Q: What does ML-DFT-r2SCAN give for Ti$_{2}$IrPtCu$_{2}$Sn$_{2}$ (R3m)?
A: The position of the lowest plasmon resonance is 15 eV.

Q: What does ML-DFT-r2SCAN give for YMgPd$_{4}$ (F-43m)?
A: The position of the lowest plasmon resonance is 8 eV.

Task: estimate the ML-DFT-r2SCAN result for LaNi$_{5}$Ge$_{2}$ (Immm).
Answer: position of the lowest plasmon resonance 15 eV

Task: estimate the ML-DFT-r2SCAN result for Ra6B5C (R-3c).
Answer: position of the lowest plasmon resonance 7 eV

Q: What does ML-DFT-r2SCAN give for YMo (Pnma)?
A: The position of the lowest plasmon resonance is 11 eV.

Q: What does ML-DFT-r2SCAN give for LaCr$_{18}$Co$_{3}$Si$_{2}$Ag$_{4}$ (P4/mmm)?
A: The position of the lowest plasmon resonance is 14 eV.

Task: estimate the ML-DFT-r2SCAN result for Mn$_{3}$Cu (P6$_{3}$/mmc).
Answer: position of the lowest plasmon resonance 13 eV

Q: What does ML-DFT-r2SCAN give for La2Pd4Ge3Sn (P4mm)?
A: The position of the lowest plasmon resonance is 13 eV.